Estimated by a model fitted to DFT

Q: What does surrogate r2SCAN+rVV10 give for TaN (10-11) (P-6m2)/cubic ScPt3 (111)?
A: The work of separation W_sep is 4.62 J/m².

Task: estimate the surrogate r2SCAN+rVV10 result for Cmcm ScSi(010) on I4/mmm Y2BiO2(001).
Answer: work of separation W_sep 1.69 J/m²

Q: What does surrogate r2SCAN+rVV10 give for CsCl-type HoRh (111)/1T-PtTe2 (0001)?
A: The work of separation W_sep is 2.03 J/m².

Q: What does surrogate r2SCAN+rVV10 give for C2/m Nb6C5(021) on Pm-3m YB6(110)?
A: The work of separation W_sep is 3.27 J/m².

Task: estimate the surrogate r2SCAN+rVV10 result for body-centered cubic Ta (110)/orthorhombic Ca3SiO (001) (remark: this method failed a lab check: work of separation).
Answer: work of separation W_sep 1.21 J/m²

Q: What does surrogate r2SCAN+rVV10 give for cubic YZn (111)/trigonal GeO2 (10-11) (remark: this method failed a lab check: work of separation)?
A: The work of separation W_sep is 3.14 J/m².

Q: What does surrogate r2SCAN+rVV10 give for the Mo2N (001)–Be (0001) interface (remark: this method has passed no lab check, and failed one on pairs that react)?
A: The work of separation W_sep is 3.27 J/m².

Task: estimate the surrogate r2SCAN+rVV10 result for β-Co (100)/MgCu2-type YNi2 (100).
Answer: work of separation W_sep 4.06 J/m²

Q: What does surrogate r2SCAN+rVV10 give for hexagonal NiAs (10-10)/orthorhombic Bi2TeO5 (100) (remark: this method failed a lab check: work of separation)?
A: The work of separation W_sep is 0.35 J/m².

Task: estimate the surrogate r2SCAN+rVV10 result for P63/mmc AuSn(0001) on P63/mmc Na3As(0001) (remark: this method failed a lab check: work of separation).
Answer: work of separation W_sep 1.84 J/m²

Task: estimate the surrogate r2SCAN+rVV10 result for P4/mmm TiAl(110) on Pnnm CuSe2(010).
Answer: work of separation W_sep 2.61 J/m²

Q: What does surrogate r2SCAN+rVV10 give for Fm-3m Al(100) on P-6m2 WN(0001)?
A: The work of separation W_sep is 4.82 J/m².

Q: What does surrogate r2SCAN+rVV10 give for Fdd2 Au2O3(100) on P-6m2 GaSe(0001)?
A: The work of separation W_sep is 0.46 J/m².

Task: estimate the surrogate r2SCAN+rVV10 result for inverse perovskite Ti3AlN (100)/cubic GaP (110) (remark: this method failed a lab check: work of separation).
Answer: work of separation W_sep 1.75 J/m²

Q: What does surrogate r2SCAN+rVV10 give for body-centered cubic Ta (100)/orthorhombic BiNbO4 (110) (remark: this method failed a lab check: work of separation)?
A: The work of separation W_sep is 3.27 J/m².

Q: What does surrogate r2SCAN+rVV10 give for Fd-3m YPt2(110) on R-3m KLaO2(10-14) (remark: this method failed a lab check: work of separation)?
A: The work of separation W_sep is 1.19 J/m².

Task: estimate the surrogate r2SCAN+rVV10 result for Fm-3m Al(111) on Fm-3m Ir2P(110).
Answer: work of separation W_sep 3.64 J/m²

Q: What does surrogate r2SCAN+rVV10 give for hexagonal Hf (10-11)/rhombohedral GeTe (11-20) (remark: this method failed a lab check: work of separation)?
A: The work of separation W_sep is 2.56 J/m².

Q: What does surrogate r2SCAN+rVV10 give for Pm-3m ZrIr3(100) on P63/mmc Pt2B(10-10)?
A: The work of separation W_sep is 4.52 J/m².

Q: What does surrogate r2SCAN+rVV10 give for tetragonal Nb5Se4 (110)/cubic Li2S (111) (remark: this method failed a lab check: work of separation)?
A: The work of separation W_sep is 0.4 J/m².

Task: estimate the surrogate r2SCAN+rVV10 result for P42/mnm RuO2(110) on F-43m CdTe(110) (remark: this method failed a lab check: work of separation).
Answer: work of separation W_sep 0.97 J/m²

Q: What does surrogate r2SCAN+rVV10 give for tetragonal Pt2Si (112)/monoclinic BiVO4 (110) (remark: this method failed a lab check: work of separation)?
A: The work of separation W_sep is 0.9 J/m².

Task: estimate the surrogate r2SCAN+rVV10 result for Fddd Ag2SO4(001) on Pnma LaInO3(110).
Answer: work of separation W_sep 1.04 J/m²

Task: estimate the surrogate r2SCAN+rVV10 result for B2 TmTl (111)/α-B6O (10-11) (remark: this method failed a lab check: work of separation).
Answer: work of separation W_sep 3.31 J/m²